These calculated values have been blurred a little, so none is exact

## monoclinic HfO2 [P21/c], Sr_Hf-Ta_Hf complex
approximate HSE06 results
remark: the host may rearrange around Sr_Hf–Ta_Hf(+2); the host may rearrange around Sr_Hf(+1)
binding energy of the complex formed via Sr_Hf(+1) + Ta_Hf(+1) → Sr_Hf–Ta_Hf(+2): -0.64 eV